Machine-learning estimates, not calculations

Calculations on substitutional Li on the Ga sublattice next to a Mg atom occupying a Ga site in zinc-blende GaAs with estimated HSE06 yield a binding energy (positive if they attract) (Li_Ga(-2) + Mg_Ga(-1) → Li_Ga–Mg_Ga(-3)) of -0.61 eV.
Calculations on Fe at a site normally held by Hf as a nearest neighbour of the O_i defect in polar orthorhombic HfO2 with ML-estimated HSE06 yield a stabilization energy of the pair in Fe_Hf(-1) + O_i(0) → Fe_Hf–O_i(-1) of 0.37 eV.
Calculations on a complex of Ba in place of one Mg atom and substitutional Fe on the Mg sublattice in rock-salt MgO with ML-estimated HSE06 yield an energy lowering upon pairing, Ba_Mg(0) + Fe_Mg(-1) + e⁻ → Ba_Mg–Fe_Mg(-2) of 0.25 eV.
Calculations on P on S's site next to interstitial F in 2H-MoS2 with ML-HSE06 yield a binding energy of the pair in charge state -2 of -0.27 eV.